compound & theory & remark & V$_t$ shift [V] \\
\hline
amorphous SiO$_2$/HfO$_2$ gate stack with 50% Nb–50% Sr oxide dipole layer & ML-r²SCAN & a learned potential made the glass; this method failed a lab check; the HfO2 is largely crystalline & -0.678 \\
amorphous SiO2/HfO2 with an oxide layer of 50% Al and 50% Sm & ML-r²SCAN & a learned potential made the glass; this method failed a lab check; the HfO2 is largely crystalline & -0.253 \\
amorphous SiO2/HfO2 with an oxide layer of 50% Ba and 50% Ta & ML-r²SCAN & a learned potential made the glass; this method failed a lab check; the HfO2 is largely crystalline & -0.784 \\
amorphous SiO$_2$/HfO$_2$ gate stack with 75% Ti–25% Sc oxide dipole layer & ML-r²SCAN & a learned potential made the glass; this method failed a lab check; the HfO2 is largely crystalline & -0.066 \\
amorphous SiO2/HfO2 with an oxide layer of 75% Ba and 25% Be & ML-r²SCAN & a learned potential made the glass; this method failed a lab check; the HfO2 is largely crystalline & -1.161 \\
amorphous SiO$_2$/HfO$_2$ gate stack with 50% Ge–50% V oxide dipole layer & ML-r²SCAN & a learned potential made the glass; this method failed a lab check; the HfO2 is largely crystalline & -0.179 \\
amorphous SiO$_2$/HfO$_2$ gate stack with 75% Zr–25% Tl oxide dipole layer & ML-r²SCAN & a learned potential made the glass; this method failed a lab check; the HfO2 is largely crystalline & -0.354 \\
a-SiO$_2$/a-HfO$_2$ heterostructure with a ternary oxide interlayer of 50 cation% Ca and 50 cation% Ti at a cation sheet density of 10.9×10¹⁴ cm⁻² & ML-r²SCAN & a learned potential made the glass; this method failed a lab check; the HfO2 is largely crystalline & -0.442 \\
amorphous SiO$_2$/HfO$_2$ gate stack with 50% Bi–50% W oxide dipole layer & ML-r²SCAN & a learned potential made the glass; this method failed a lab check; the HfO2 is largely crystalline & -0.485 \\
amorphous SiO$_2$/HfO$_2$ gate stack with 50% Ga–50% Na oxide dipole layer & ML-r²SCAN & a learned potential made the glass; this method failed a lab check; the HfO2 is largely crystalline & -0.855 \\
amorphous SiO$_2$/HfO$_2$ gate stack with 75% Yb–25% Mg oxide dipole layer & ML-r²SCAN & a learned potential made the glass; this method failed a lab check; the HfO2 is largely crystalline & -0.289 \\
amorphous SiO$_2$/HfO$_2$ gate stack with 50% Eu–50% Ho oxide dipole layer & ML-r²SCAN & a learned potential made the glass; this method failed a lab check; the HfO2 is largely crystalline & -0.395 \\
amorphous SiO$_2$/HfO$_2$ gate stack with 75% Ta–25% Nb oxide dipole layer & ML-r²SCAN & a learned potential made the glass; this method failed a lab check; the HfO2 is largely crystalline & -0.207 \\
amorphous SiO$_2$/HfO$_2$ gate stack with 75% W–25% Eu oxide dipole layer & ML-r²SCAN & a learned potential made the glass; this method failed a lab check; the HfO2 is largely crystalline & -0.247 \\
amorphous SiO$_2$/HfO$_2$ gate stack with 50% Tl–50% Ra oxide dipole layer & ML-r²SCAN & a learned potential made the glass; this method failed a lab check; the HfO2 is largely crystalline & -1.300 \\
amorphous SiO$_2$/HfO$_2$ gate stack with 50% Dy–50% Lu oxide dipole layer & ML-r²SCAN & a learned potential made the glass; this method failed a lab check; the HfO2 is largely crystalline & -0.309 \\